Estimates for ideal, clean interfaces

| formula | functional | remark | work of interfacial separation [J/m2] |
|---|---|---|---|
| NiS(11$\bar{2}$0) deposited on CuBS$_{2}$(101) | ML-estimated r2SCAN+rVV10 | this method failed a lab check: work of separation | 1 |